amorphous Ga73Y27 oxide
functional: ML-HSE
remark: a learned potential made the glass
estimated band gap (tail states included): 4.4 eV